Estimates from a network trained on simulations for known or invented materials

crystal & symmetry & theory & estimated E$_{gap}$ [eV] \\
\hline
Am2O2S & P-3m1 & ML-r²SCAN & 0.0 \\
Zn$_4$Co$_{15}$Te$_{21}$Pt$_5$ & Cmm2 & ML-optB86b-vdW & 0.0 \\
Ta$_2$BaS$_6$ & Fmm2 & ML-r²SCAN & 1.1 \\
InCoMg$_3$ & Pmmn & ML-r²SCAN & 0.0 \\
Rh$_2$YGe$_2$ & I4/mmm & ML-r²SCAN & 0.0 \\
MnNbCr4W2O16 & Cmcm & ML-r2SCAN+U & 0.8 \\
Rb4BeSb2 & R-3m & ML-r2SCAN+rVV10 & 1.3 \\
Os$_7$Ti$_5$Sb$_3$ & R3m & ML-r²SCAN & 0.0 \\
CoNi$_2$Se$_2$ & Ibam & ML-r²SCAN & 0.0 \\
Pd$_4$Co$_{12}$N$_3$ & I4/mmm & ML-r²SCAN & 0.0 \\
TlSbAsO$_6$ & P312 & ML-r²SCAN & 0.1 \\
Sn$_2$Ni$_9$Sc & P4/mmm & ML-r²SCAN & 0.0 \\